Estimates from a network trained on simulations (not first-principles results).

formula, space group, system, method, valence band maximum below the vacuum level [eV]
Rb2Cu(H2P2O7)2·2H2O, #2, "(001) surface plane, from the bulk band edges", ML-DFT (r2SCAN), 6.26
Sr2ZnAsSb, Cmc21, "(100) surface, from the bulk band edges", ML-r²SCAN+rVV10, 3.52